Output of a DFT surrogate for possibly hypothetical materials

| crystal | space group | case | method | remark | result |
|---|---|---|---|---|---|
| Cu₃RuF₈ | C2 | - | ML-HSE06 | - | estimated electronic band gap 0.11 eV |
| Rh2Zn2Ru | C2/m | - | ML-r2SCAN | - | bare plasma frequency ω_pl 3.65 eV |
| (103)-oriented Y₂BiO₂ surface | I4/mmm | - | ML-RPBE | - | energy of oxygen adsorption with the revised Perdew–Burke–Ernzerhof (RPBE) functional -0.56 eV |
| Pd7GeO16 | Pc | (011) surface | ML-r2SCAN | - | surface formation energy 1.28 J m-2 |
| ZnO (0001̄) contacted by Nb₃Rh | - | - | ML-r2SCAN with HSE06 band edges | this method failed a lab check | n-type Schottky barrier 0.16 eV |
| GeBCN | P3m1 | - | ML-GW (G₀W₀@r2SCAN) | - | estimated electronic band gap 3.76 eV |
| litharge-structured SnO (001) with an Au (001) overlayer | - | - | ML-r2SCAN+rVV10 | this method failed a lab check | interfacial work of separation 1.24 J m-2 |
| Na₂ZnPo₂ | P1̄ | - | ML-r2SCAN+rVV10 | - | bulk modulus B 20.4 GPa |
| CaGe(PO4)2 | C2/m | - | ML-r2SCAN | - | hole mass 1.99 m_e |
| P4/mmm NbIr(101) on F-43m GaP(111)A, fit 2 | - | - | ML-r2SCAN+rVV10 with HSE06 band edges | this method failed a lab check | n-type Schottky barrier 1.20 eV |
| Ba₃GeO | Pnma | calculated at 300 K | ML-r2SCAN+rVV10 | - | isotopically pure κ_ph 1.17 W/m·K |
| CsLiHgS₂ | I4̄m2 | - | ML-r2SCAN+rVV10 | - | hole mass 1.11 m_e |